Surrogate-model predictions for real and hypothetical materials.

Calculations on InCrTeO$_{6}$ (space group #163) (for T = 300 K) with ML-r2SCAN+U yield a κ$_{lat}$ without phonon-isotope scattering of 17.8 W m⁻¹ K⁻¹.
Calculations on LaTl$_{7}$As$_{8}$ (space group #25) (for T = 300 K) with ML-r2SCAN+rVV10 yield a κ$_{lat}$ without phonon-isotope scattering of 1.07 W m⁻¹ K⁻¹.
Calculations on Sm$_{2}$Cd$_{2}$TeS$_{4}$ (space group #111) (for T = 300 K) with ML-r2SCAN+rVV10 yield a κ$_{lat}$ without phonon-isotope scattering of 2.51 W m⁻¹ K⁻¹.
With ML-r2SCAN+U, we obtain for CoPO$_{4}$ (cobalt(III) phosphate) (space group #152) (for T = 300 K) a κ$_{lat}$ without phonon-isotope scattering of 2.05 W m⁻¹ K⁻¹.
Calculations on AlF$_{3}$ (aluminum fluoride) (space group #167) with ML-r2SCAN meta-GGA yield a directionally averaged lattice thermal conductivity κ$_{l}$ at room temperature for a monoisotopic composition (Peierls–Boltzmann equation, r2SCAN) of 21.3 W m⁻¹ K⁻¹.
With ML-r2SCAN+rVV10, we obtain for Be$_{7}$SiN$_{6}$ (space group #166) a directionally averaged lattice thermal conductivity κ$_{l}$ at room temperature for a monoisotopic composition (Peierls–Boltzmann equation, r2SCAN) of 28.9 W m⁻¹ K⁻¹.
Calculations on Ba$_{2}$PaP$_{3}$ (space group #12) (temperature: 300) with ML-r2SCAN meta-GGA yield a directionally averaged lattice thermal conductivity κ$_{l}$ at room temperature for a monoisotopic composition (Peierls–Boltzmann equation, r2SCAN) of 3.9 W m⁻¹ K⁻¹.
Calculations on AlTaO$_{4}$ (aluminum tantalate) (space group #109) (temperature: 300) with ML-r2SCAN meta-GGA yield a directionally averaged lattice thermal conductivity κ$_{l}$ at room temperature for a monoisotopic composition (Peierls–Boltzmann equation, r2SCAN) of 10.7 W m⁻¹ K⁻¹.
With ML-r2SCAN meta-GGA, we obtain for H$_{12}$C$_{3}$Se$_{6}$N$_{4}$O (space group #2) (for T = 300 K) a κ$_{lat}$ without phonon-isotope scattering of 1.13 W m⁻¹ K⁻¹.
With ML-r2SCAN meta-GGA, we obtain for HgGa$_{4}$As$_{4}$S (space group #160) a directionally averaged lattice thermal conductivity κ$_{l}$ at room temperature for a monoisotopic composition (Peierls–Boltzmann equation, r2SCAN) of 5.6 W m⁻¹ K⁻¹.
With ML-r2SCAN+rVV10, we obtain for Be3Ga8GeSi2B2As16 (space group P-4) a directionally averaged lattice thermal conductivity κ$_{l}$ at room temperature for a monoisotopic composition (Peierls–Boltzmann equation, r2SCAN) of 40 W m⁻¹ K⁻¹.
With ML-r2SCAN meta-GGA, we obtain for CaAu$_{2}$GeTeSe$_{3}$ (space group #8) a directionally averaged lattice thermal conductivity κ$_{l}$ at room temperature for a monoisotopic composition (Peierls–Boltzmann equation, r2SCAN) of 0.54 W m⁻¹ K⁻¹.
With ML-r2SCAN+rVV10, we obtain for CaZn$_{2}$SeS$_{2}$ (space group #71) a directionally averaged lattice thermal conductivity κ$_{l}$ at room temperature for a monoisotopic composition (Peierls–Boltzmann equation, r2SCAN) of 3.4 W m⁻¹ K⁻¹.
Calculations on Li7BiSe2 (space group C2/m) (temperature: 300) with ML-r2SCAN+rVV10 yield a directionally averaged lattice thermal conductivity κ$_{l}$ at room temperature for a monoisotopic composition (Peierls–Boltzmann equation, r2SCAN) of 1.83 W m⁻¹ K⁻¹.
With ML-r2SCAN meta-GGA, we obtain for Cu3(BO3)2 (space group I-43m) (at 300 K) a κ$_{lat}$ without phonon-isotope scattering of 5.8 W m⁻¹ K⁻¹.
With ML-r2SCAN meta-GGA, we obtain for RaAl2O4 (space group P21/c) a directionally averaged lattice thermal conductivity κ$_{l}$ at room temperature for a monoisotopic composition (Peierls–Boltzmann equation, r2SCAN) of 1.82 W m⁻¹ K⁻¹.
Calculations on Mg$_{2}$InO$_{3}$Cl (space group #129) with ML-r2SCAN+rVV10 yield a directionally averaged lattice thermal conductivity κ$_{l}$ at room temperature for a monoisotopic composition (Peierls–Boltzmann equation, r2SCAN) of 9.8 W m⁻¹ K⁻¹.
With ML-r2SCAN+rVV10, we obtain for Al13CrIn3As3S27 (space group P43) (temperature: 300) a directionally averaged lattice thermal conductivity κ$_{l}$ at room temperature for a monoisotopic composition (Peierls–Boltzmann equation, r2SCAN) of 3.8 W m⁻¹ K⁻¹.
With ML-r2SCAN meta-GGA, we obtain for Be$_{2}$GeSnN$_{4}$ (space group #26) a directionally averaged lattice thermal conductivity κ$_{l}$ at room temperature for a monoisotopic composition (Peierls–Boltzmann equation, r2SCAN) of 31.2 W m⁻¹ K⁻¹.
Calculations on Sr$_{9}$V$_{3}$O$_{22}$F$_{2}$ (space group #5) (for T = 300 K) with ML-r2SCAN+U yield a κ$_{lat}$ without phonon-isotope scattering of 1.02 W m⁻¹ K⁻¹.
With ML-r2SCAN meta-GGA, we obtain for Ba$_{5}$Y$_{8}$Mg$_{2}$Bi$_{2}$O$_{24}$ (space group #14) (for T = 300 K) a κ$_{lat}$ without phonon-isotope scattering of 1.89 W m⁻¹ K⁻¹.
With ML-r2SCAN+rVV10, we obtain for orthorhombic KRb9Sr2Bi6Au6 (space group Pbcm) a directionally averaged lattice thermal conductivity κ$_{l}$ at room temperature for a monoisotopic composition (Peierls–Boltzmann equation, r2SCAN) of 0.36 W m⁻¹ K⁻¹.
With ML-r2SCAN+U+rVV10, we obtain for Rb$_{3}$W$_{2}$Cl$_{9}$ (space group #194) (for T = 300 K) a κ$_{lat}$ without phonon-isotope scattering of 0.44 W m⁻¹ K⁻¹.
With ML-r2SCAN meta-GGA, we obtain for Sr$_{5}$Al$_{6}$O$_{14}$ (space group #36) a directionally averaged lattice thermal conductivity κ$_{l}$ at room temperature for a monoisotopic composition (Peierls–Boltzmann equation, r2SCAN) of 2.69 W m⁻¹ K⁻¹.
With ML-r2SCAN+rVV10, we obtain for Ca$_{2}$ZnP$_{2}$ (space group #72) (for T = 300 K) a κ$_{lat}$ without phonon-isotope scattering of 3.4 W m⁻¹ K⁻¹.
Calculations on K2CdSn (space group Cmcm) (at 300 K) with ML-r2SCAN meta-GGA yield a κ$_{lat}$ without phonon-isotope scattering of 0.77 W m⁻¹ K⁻¹.
With ML-r2SCAN meta-GGA, we obtain for Be$_{3}$SiAs$_{2}$Te$_{2}$ (space group #115) (temperature: 300) a directionally averaged lattice thermal conductivity κ$_{l}$ at room temperature for a monoisotopic composition (Peierls–Boltzmann equation, r2SCAN) of 83 W m⁻¹ K⁻¹.
With ML-r2SCAN meta-GGA, we obtain for BiTa$_{8}$V$_{7}$O$_{40}$ (space group #8) a directionally averaged lattice thermal conductivity κ$_{l}$ at room temperature for a monoisotopic composition (Peierls–Boltzmann equation, r2SCAN) of 1.70 W m⁻¹ K⁻¹.
Calculations on BaCa$_{7}$S$_{8}$ (space group #62) with ML-r2SCAN+rVV10 yield a directionally averaged lattice thermal conductivity κ$_{l}$ at room temperature for a monoisotopic composition (Peierls–Boltzmann equation, r2SCAN) of 5.2 W m⁻¹ K⁻¹.
Calculations on AgMnFeF$_{6}$ (space group #163) (for T = 300 K) with ML-r2SCAN+U yield a κ$_{lat}$ without phonon-isotope scattering of 1.37 W m⁻¹ K⁻¹.
With ML-r2SCAN meta-GGA, we obtain for Y4InSiS9 (space group P21/c) a directionally averaged lattice thermal conductivity κ$_{l}$ at room temperature for a monoisotopic composition (Peierls–Boltzmann equation, r2SCAN) of 1.08 W m⁻¹ K⁻¹.
With ML-r2SCAN+rVV10, we obtain for Ga$_{3}$PO$_{3}$ (space group #194) a directionally averaged lattice thermal conductivity κ$_{l}$ at room temperature for a monoisotopic composition (Peierls–Boltzmann equation, r2SCAN) of 9.9 W m⁻¹ K⁻¹.